Machine-learning estimates, not calculations

According to estimated HSE06, Mo on Hf's site next to Nb on Hf's site in baddeleyite-type HfO2 (remark: shallow levels aren't counted) has a ε(+3/+2) − E_V of 2.43 eV.